Estimates, from a fitted model

# ML-estimated Debye characteristic temperature [K]; ML-estimated Young's modulus E [GPa]; ML-estimated thermal conductivity [W/(m K)]; ML-estimated volume per atom V₀ [Å³]
W3Sn: 348, 315, 32, 16.46
Mn2Si5: 708, 287, 8, 12.55
PdPO: 327, 109, 5.4, 14.08
InY3: 228, 74, 8, 29.0
DyOs4Sb12: 264, 143, 2.6, 23.3
Mn3Sr2P2O2 (I4/mmm, tetragonal): 308, 119, 2.9, 16.71
Al3Ni (P42/mnm, tetragonal): 532, 169, 37, 14.68
Nb2.12Pt1.88: 351, 313, 32, 16.04